Surrogate-model predictions

formula	symmetry	case	method	remark	result
rutile SnO2	-	In at a site normally held by Sn and the Cd_Sn substitutional defect on neighbouring sites	estimated HSE06	shallow levels aren't counted	(-1/-2) level measured from the valence band maximum 1.4 eV
wurtzite GaN	-	nearest-neighbor pair of an extra, interstitial nickel atom and an extra, interstitial hydrogen atom	ML-predicted HSE06	shallow levels aren't counted	transition level above valence band (+1/-1) 2.82 eV
monoclinic ZrO2	-	Ta on the Zr site next to interstitial Zr	ML-predicted HSE06	shallow levels aren't counted	+2/+1 level, VBM-referenced 4.11 eV
C	-	As interstitial carrying total charge -1, diamond-cubic	surrogate r2SCAN	-	hopping barrier for long-range diffusion 4.53 eV
α-quartz SiO2	-	single Li interstitial and Y at a site normally held by Si on neighbouring sites	surrogate HSE06	-	stabilization energy of the pair in Y_Si(-1) + Li_i(-1) → Y_Si–Li_i(-2) 0.16 eV
ferroelectric orthorhombic HfO2	-	complex of iron replacing a hafnium atom and a silicon atom occupying an oxygen site	ML-HSE06	-	pair binding energy at total charge +5 2.24 eV
h-BN	P63/mmc	P at a N site beside Be replacing a B atom	ML-HSE06	-	complex binding energy for total charge 0 1.71 eV
zinc-blende SiGe	-	single Pt atom replacing Ge directly beside F at an interstitial site, an ordered alloy	surrogate HSE06	-	complex binding energy with E_F at the conduction band's bottom 0.14 eV